* YLuO3/Sr0.5Pb0.5TiO3 on KNb0.75Sb0.25O3(001): an ML model of a dielectric-dependent hybrid + spin-orbit coupling (remark: this method failed a lab check) band offset CBM(Sr0.5Pb0.5TiO3) − CBM(YLuO3) -3.11 eV
* interface of BaTi0.25Zr0.75O3 with PbSnO3 on SrHfO3(001): an ML model of a dielectric-dependent hybrid + spin-orbit coupling (remark: this method failed a lab check) band offset CBM(PbSnO3) − CBM(BaZr0.75Ti0.25O3) -0.63 eV
* interface of BiScO3 with CaSnO3 on GdScO3(001): an ML model of a dielectric-dependent hybrid + spin-orbit coupling (remark: this method failed a lab check) band offset CBM(CaSnO3) − CBM(BiScO3) -0.23 eV
* interface of Ag0.5Na0.5TaO3 with KNbO3 on LaScO3(001): an ML model of a dielectric-dependent hybrid + spin-orbit coupling (remark: this method failed a lab check) band offset CBM(KNbO3) − CBM(Na0.5Ag0.5TaO3) -0.86 eV
* interface of LaInO3 with NaTaO3 on KTaO3(001): an ML model of a dielectric-dependent hybrid + spin-orbit coupling (remark: this method failed a lab check) band offset CBM(NaTaO3) − CBM(LaInO3) -1.20 eV
* β-Al0.25In0.25Ga1.5O3/β-In0.25Ga1.75O3 on β-Al0.75Ga1.25O3(001): an ML model of a dielectric-dependent hybrid + spin-orbit coupling (remark: this method failed a lab check) band offset CBM(β-In0.25Ga1.75O3) − CBM(β-Al0.25In0.25Ga1.5O3) -0.18 eV
* interface of SrTi0.5Sn0.5O3 with BaSnO3 on Sr0.5Pb0.5ZrO3(001): an ML model of a dielectric-dependent hybrid + spin-orbit coupling (remark: this method failed a lab check) band offset CBM(BaSnO3) − CBM(SrSn0.5Ti0.5O3) -2.01 eV
* interface of β-Al0.25In0.25Ga1.5O3 with β-In0.5Al1.5O3 on β-Al0.5Ga1.5O3(001): an ML model of a dielectric-dependent hybrid + spin-orbit coupling (remark: this method failed a lab check) band offset CBM(β-Al1.5In0.5O3) − CBM(β-Al0.25In0.25Ga1.5O3) 0.78 eV
* interface of Bi0.5La0.5ScO3 with KSb0.25Nb0.75O3 on PrScO3(001): an ML model of a dielectric-dependent hybrid + spin-orbit coupling (remark: this method failed a lab check) band offset CBM(KNb0.75Sb0.25O3) − CBM(La0.5Bi0.5ScO3) -1.63 eV
* CaZr0.75Sn0.25O3/PbTiO3 on SrTiO3(001): an ML model of a dielectric-dependent hybrid + spin-orbit coupling (remark: this method failed a lab check) band offset CBM(PbTiO3) − CBM(CaZr0.75Sn0.25O3) -2.54 eV
* interface of β-Ga1.25Al0.75O3 with β-Ga1.75In0.25O3 on β-AlGaO3(001): an ML model of a dielectric-dependent hybrid + spin-orbit coupling (remark: this method failed a lab check) band offset CBM(β-In0.25Ga1.75O3) − CBM(β-Al0.75Ga1.25O3) -0.93 eV
* LaGaO3/BaSnO3 on K0.5Na0.5TaO3(001): an ML model of a dielectric-dependent hybrid + spin-orbit coupling (remark: this method failed a lab check) band offset CBM(BaSnO3) − CBM(LaGaO3) -2.54 eV
* β-Al0.25In0.5Ga1.25O3/β-Al0.5In0.5GaO3 on β-Al1.25In0.25Ga0.5O3(010): an ML model of a dielectric-dependent hybrid + spin-orbit coupling (remark: this method failed a lab check) band offset CBM(β-Al0.5In0.5GaO3) − CBM(β-Al0.25In0.5Ga1.25O3) 0.20 eV
* interface of LaY0.5Ga0.5O3 with CaSnO3 on LaAl0.25Sc0.75O3(001): an ML model of a dielectric-dependent hybrid + spin-orbit coupling (remark: this method failed a lab check) band offset CBM(CaSnO3) − CBM(LaGa0.5Y0.5O3) -2.73 eV
* interface of Y0.5Bi0.5Sc0.75Lu0.25O3 with Na0.5K0.5NbO3 on BaTiO3(001): an ML model of a dielectric-dependent hybrid + spin-orbit coupling (remark: this method failed a lab check) band offset CBM(K0.5Na0.5NbO3) − CBM(Y0.5Bi0.5Sc0.75Lu0.25O3) -2.04 eV
* interface of β-Ga1.5In0.5O3 with β-Ga2O3 on β-Al0.25Ga1.75O3(010): an ML model of a dielectric-dependent hybrid + spin-orbit coupling (remark: this method failed a lab check) band offset CBM(β-Ga2O3) − CBM(β-In0.5Ga1.5O3) 0.53 eV
* LaScO3/La0.5Y0.5Al0.5Sc0.5O3 on K0.5Na0.5Ta0.75Nb0.25O3(001): an ML model of a dielectric-dependent hybrid + spin-orbit coupling (remark: this method failed a lab check) band offset CBM(La0.5Y0.5Al0.5Sc0.5O3) − CBM(LaScO3) 0.25 eV
* β-Al0.5In0.5GaO3/β-Al0.5In0.25Ga1.25O3 on β-Al1.25In0.5Ga0.25O3(001): an ML model of a dielectric-dependent hybrid + spin-orbit coupling (remark: this method failed a lab check) band offset CBM(β-Al0.5In0.25Ga1.25O3) − CBM(β-Al0.5In0.5GaO3) 0.22 eV
* interface of PbGeO3 with PbTiO3 on KTaO3(001): an ML model of a dielectric-dependent hybrid + spin-orbit coupling (remark: this method failed a lab check) band offset CBM(PbTiO3) − CBM(PbGeO3) 1.82 eV
* interface of KNbO3 with NaSb0.5Ta0.5O3 on LaInO3(001): an ML model of a dielectric-dependent hybrid + spin-orbit coupling (remark: this method failed a lab check) band offset CBM(NaTa0.5Sb0.5O3) − CBM(KNbO3) 1.09 eV
* interface of LaSc0.75Ga0.25O3 with SrSn0.5Zr0.5O3 on SrSnO3(001): an ML model of a dielectric-dependent hybrid + spin-orbit coupling (remark: this method failed a lab check) band offset CBM(SrZr0.5Sn0.5O3) − CBM(LaGa0.25Sc0.75O3) -0.14 eV
* interface of β-Ga1.5In0.5O3 with β-AlGaO3 on β-Al0.25In0.25Ga1.5O3(010): an ML model of a dielectric-dependent hybrid + spin-orbit coupling (remark: this method failed a lab check) band offset CBM(β-AlGaO3) − CBM(β-In0.5Ga1.5O3) 1.48 eV
* interface of β-In0.5Al0.5GaO3 with β-Ga1.25Al0.75O3 on β-Al0.75Ga1.25O3(001): an ML model of a dielectric-dependent hybrid + spin-orbit coupling (remark: this method failed a lab check) band offset CBM(β-Al0.75Ga1.25O3) − CBM(β-Al0.5In0.5GaO3) 0.79 eV
* interface of SrZrO3 with Pb0.5Sr0.5ZrO3 on Ba0.5Ca0.5HfO3(001): an ML model of a dielectric-dependent hybrid + spin-orbit coupling (remark: this method failed a lab check) band offset CBM(Sr0.5Pb0.5ZrO3) − CBM(SrZrO3) -0.35 eV